trigonal NiTe2(0001) on top of hexagonal MoC(10-11); ML-r²SCAN+rVV10 (remark: this method failed a lab check); work of separation: 1.83 J/m²